Estimated by a model fitted to DFT

m-hafnium oxide, Sr-Se pair (SrHf–SeO); ML-estimated HSE06; binding energy Eb (energy cost of separating the pair) for (Se_O-Sr_Hf) (q = 0) formed from Se_O (q = +2) + Sr_Hf (q = -2) 1.71 eV
wurtzite GaN (P63mc), N on Ga's site next to interstitial Co; ML-HSE06; binding energy Eb (energy cost of separating the pair) for Fermi energy at the valence band edge -0.13 eV